Estimated by a model fitted to DFT

Calculations on Ti (0001) with an YSe (100) overlayer with ML-predicted r2SCAN+rVV10 yield a separation work of 2.1 J m-2.
With ML-predicted r2SCAN+rVV10, we obtain for Ni$_3$N (10$\bar{1}$1) with a RuB$_2$ (100) overlayer a separation work of 4.53 J m-2.
With ML-predicted r2SCAN+rVV10, we obtain for BeO (0001)A with an Y$_2$C (0001) overlayer (remark: this method failed a lab check: work of separation) a separation work of 2.37 J m-2.
With ML-predicted r2SCAN+rVV10, we obtain for Al(001) on Sb2O3(100) (valentinite structure) (remark: this method failed a lab check: a work of adhesion's change between two substrates) an ideal work of separation (W$_{sep}$) of 0.27 J m-2.
Calculations on Mg$_2$NF (101) with a rhombohedral BaTiO$_3$ (11$\bar{2}$0) overlayer with ML-predicted r2SCAN+rVV10 yield a separation work of 1.09 J m-2.
Calculations on P6/mmm SrAg5(11-21) on Pnma Pt2Ge3(100) with ML-predicted r2SCAN+rVV10 yield a separation work of 2.02 J m-2.
Calculations on Sc$_3$InN (110) with a PtGe$_2$ (101) overlayer with ML-predicted r2SCAN+rVV10 yield a separation work of 2.58 J m-2.
Calculations on B$_{13}$C$_2$ (01$\bar{1}$2) with an Ir (100) overlayer with ML-predicted r2SCAN+rVV10 yield a separation work of 5.96 J m-2.
With ML-predicted r2SCAN+rVV10, we obtain for Al$_5$C$_3$N (0001) with a Pt$_2$Si$_3$ (0001) overlayer (remark: this method failed a lab check: work of separation) a separation work of 1.61 J m-2.
Calculations on R-3c Ni3C(01-12) on Fm-3m NaH(100) with ML-predicted r2SCAN+rVV10 (remark: this method failed a lab check: work of separation) yield a separation work of 1.94 J m-2.
With ML-predicted r2SCAN+rVV10, we obtain for YSe (100) with an YGe$_3$ (001) overlayer a separation work of 1.57 J m-2.
Calculations on Ta(110) on Ni2B(101) (CuAl2 structure) with ML-predicted r2SCAN+rVV10 (remark: this method has passed no lab check, and failed one on pairs that react) yield an ideal work of separation (W$_{sep}$) of 4.93 J m-2.
With ML-predicted r2SCAN+rVV10, we obtain for LuIr$_2$ (110) with a NiAl (110) overlayer a separation work of 3.58 J m-2.
Calculations on CuAl$_2$ (110) with a Zn (0001) overlayer with ML-predicted r2SCAN+rVV10 yield a separation work of 1.57 J m-2.
Calculations on Ag (111) with a TiAl$_3$ (101) overlayer with ML-predicted r2SCAN+rVV10 yield a separation work of 2.51 J m-2.
With ML-predicted r2SCAN+rVV10, we obtain for In$_2$O$_3$ (110) with a CaNb$_2$O$_6$ (010) overlayer a separation work of 1.34 J m-2.
With ML-predicted r2SCAN+rVV10, we obtain for Pm-3n Nb3Au(110) on Pm-3m VIr3(110) a separation work of 6.06 J m-2.
Calculations on Cu$_2$ZnGeSe$_4$ (001) with an Y$_3$Ge$_5$ (001) overlayer with ML-predicted r2SCAN+rVV10 (remark: this method failed a lab check: work of separation) yield a separation work of 1.09 J m-2.
Calculations on Pm-3m YZn(100) on R-3c Fe2O3(10-11) with ML-predicted r2SCAN+rVV10 (remark: this method failed a lab check: work of separation) yield a separation work of 3.86 J m-2.
With ML-predicted r2SCAN+rVV10, we obtain for GaAs (100) with a ScSi (001) overlayer (remark: this method failed a lab check: work of separation) a separation work of 1.48 J m-2.
With ML-predicted r2SCAN+rVV10, we obtain for AlN (11$\bar{2}$0) with a SnNb$_2$O$_6$ (100) overlayer a separation work of 1.23 J m-2.
With ML-predicted r2SCAN+rVV10, we obtain for Y (0001) deposited on Ti-terminated Ti$_2$SC (0001) (remark: this method has passed no lab check, and failed one on pairs that react) an ideal work of separation (W$_{sep}$) of 2.91 J m-2.
With ML-predicted r2SCAN+rVV10, we obtain for Fd-3m Bi2Ru2O7(100) on P63mc CdSe(11-20) (remark: this method failed a lab check: work of separation) a separation work of 0.97 J m-2.
Calculations on SiC$_2$N$_4$ (100) with a Ba$_2$SnO$_4$ (001) overlayer with ML-predicted r2SCAN+rVV10 yield a separation work of 0.62 J m-2.